According to ML-r2SCAN+rVV10, a ruthenium aluminide (110) coating on CrB-structured tantalum monoboride (111) (remark: this method failed a lab check) has a work of separation of 4.63 J/m².
At the ML-r2SCAN+U level, BaMo2F8 [Immm] shows a hole mass of 11.8 m_e.
At the ML-HSE06 with spin-orbit coupling where it matters, averaged at 300 K level, GeIF [P-3m1] shows a mean hole mass in HSE06 of 1.04 mₑ.
At the ML-r2SCAN+rVV10 with HSE06 band edges level, a L10 NbIr(110) contact on stannite Cu2CdGeTe4(001) (remark: this method failed a lab check) shows an electron barrier of 0.37 eV.